Estimated by a model fitted to DFT

R-3m SnSb2Te4(0001) on Pmc21 AlGaN2(100) [wurtzite (11-20)] / surrogate r2SCAN+rVV10 / work of separation: 0.48 J/m²